# Neural-network predictions for materials that may not exist

ML-r2SCAN predicts that SrNiRuGe2 (I-4m2) has a plasma energy ħω_p of 3.8 eV. ML-r2SCAN with HSE06 band edges gives a ZrAg/c-BN(001) Schottky contact (remark: this method failed a lab check) an n-SBH of 3.1 eV. ML-r2SCAN with HSE06 band edges predicts that a silicon-on-barium antisite in Ba1 S2 Se1 Si1 (Pnma) (remark: further charges may be stable) has a (+1/0) charge transition level above the VBM of 0.9 eV. ML-r2SCAN gives Se as a dilute alloying solute in face-centered cubic Au a solution energy relative to the elemental solute of 1.0 eV. ML-r2SCAN gives Sc8In2Si (C2/m) an estimated bandgap energy of 0.0 eV. ML-r2SCAN with hybrid band edges gives the a-Al0.6Hf0.4O1.7/InAlAs2 heterojunction (remark: a learned potential made the glass; this method failed a lab check) a conduction-edge offset (Al0.6Hf0.4O1.7 relative to InAlAs2) of 2.0 eV. ML-r2SCAN+rVV10 gives Fm-3m Al(100) on I4/mmm RbAgO(100), fit 2 (remark: this method failed a lab check) a separation work of 1.0 J/m2. ML-r2SCAN predicts that Cd9 Pd2 Y1 (P4/mmm) has a plasma energy ħω_p of 5.3 eV.